* AsTe (P$\bar{1}$), T/K = 300: ML-r2SCAN+rVV10 isotopically pure lattice thermal conductivity 0.88 W/(m K)
* ordered Ga$_{0.2}$Al$_{0.8}$As (R3m), temperature: 300: ML-r2SCAN meta-GGA mean lattice thermal conductivity with one isotope of each element at 300 K by the Boltzmann equation in r2SCAN 50 W/(m K)
* ordered MgGeSb$_{1.5}$P$_{0.5}$ (C2): ML-r2SCAN+rVV10 mean lattice thermal conductivity with one isotope of each element at 300 K by the Boltzmann equation in r2SCAN 8.1 W/(m K)
* MnBr$_2$ (P2$_1$/c), T/K = 300: ML-r2SCAN+rVV10 isotopically pure lattice thermal conductivity 1.43 W/(m K)
* Ba$_2$MnTe$_3$ (P$\bar{3}$m1), T/K = 300: ML-r2SCAN+rVV10 isotopically pure lattice thermal conductivity 1.26 W/(m K)
* CsYTe$_2$ (P6$_3$/mmc): ML-r2SCAN+rVV10 mean lattice thermal conductivity with one isotope of each element at 300 K by the Boltzmann equation in r2SCAN 2.36 W/(m K)
* Be$_{27}$PoS$_{26}$ (P3m1), T/K = 300: ML-r2SCAN meta-GGA isotopically pure lattice thermal conductivity 50 W/(m K)
* Li2Al2Bi4Te3Se7 (P-1), at 300 K: ML-r2SCAN+rVV10 isotopically pure lattice thermal conductivity 0.73 W/(m K)
* RbAuTe (Pmma): ML-r2SCAN+rVV10 mean lattice thermal conductivity with one isotope of each element at 300 K by the Boltzmann equation in r2SCAN 0.62 W/(m K)
* ordered TaIrSn$_{0.5}$Si$_{0.5}$ (Pm), T/K = 300: ML-r2SCAN meta-GGA isotopically pure lattice thermal conductivity 21.9 W/(m K)
* RhFeSn(AsO$_4$)$_3$ (R3c), T/K = 300: ML-r2SCAN+U isotopically pure lattice thermal conductivity 3.8 W/(m K)
* RbNaSmTaO$_5$ (P4/nmm), T/K = 300: ML-r2SCAN meta-GGA isotopically pure lattice thermal conductivity 2.85 W/(m K)
* LiNb$_3$O$_8$ (C2/c), T/K = 300: ML-r2SCAN meta-GGA isotopically pure lattice thermal conductivity 2.71 W/(m K)
* Ga$_4$O$_3$ (Pnnm): ML-r2SCAN meta-GGA mean lattice thermal conductivity with one isotope of each element at 300 K by the Boltzmann equation in r2SCAN 2.77 W/(m K)
* Mg$_2$Sn (Fm$\bar{3}$m): ML-r2SCAN+rVV10 mean lattice thermal conductivity with one isotope of each element at 300 K by the Boltzmann equation in r2SCAN 9.2 W/(m K)
* Ga$_2$SeS$_2$ (I4$_1$md), T/K = 300: ML-r2SCAN+rVV10 isotopically pure lattice thermal conductivity 4.6 W/(m K)
* InGeF$_7$ (P2$_1$), T/K = 300: ML-r2SCAN meta-GGA isotopically pure lattice thermal conductivity 2.15 W/(m K)
* Ca$_4$Bi$_2$O$_9$ (P2$_1$/c), T/K = 300: ML-r2SCAN meta-GGA isotopically pure lattice thermal conductivity 2.45 W/(m K)
* ScBeCdAgSe$_4$ (P2$_1$/c): ML-r2SCAN+rVV10 mean lattice thermal conductivity with one isotope of each element at 300 K by the Boltzmann equation in r2SCAN 0.88 W/(m K)
* SrZn2Cd8Ga2Te14 (P63mc): ML-r2SCAN+rVV10 mean lattice thermal conductivity with one isotope of each element at 300 K by the Boltzmann equation in r2SCAN 0.90 W/(m K)
* AlAs$_3$O$_9$ (Cmcm): ML-r2SCAN meta-GGA mean lattice thermal conductivity with one isotope of each element at 300 K by the Boltzmann equation in r2SCAN 15.2 W/(m K)
* TlMgAlF$_6$ (Imma): ML-r2SCAN+rVV10 mean lattice thermal conductivity with one isotope of each element at 300 K by the Boltzmann equation in r2SCAN 1.84 W/(m K)
* H$_{30}$C$_{18}$S$_2$N$_4$O$_{17}$ (C2/m): ML-r2SCAN meta-GGA mean lattice thermal conductivity with one isotope of each element at 300 K by the Boltzmann equation in r2SCAN 1.57 W/(m K)
* Mg$_5$Ge$_3$O$_{11}$ (P$\bar{1}$), temperature: 300: ML-r2SCAN meta-GGA mean lattice thermal conductivity with one isotope of each element at 300 K by the Boltzmann equation in r2SCAN 6.9 W/(m K)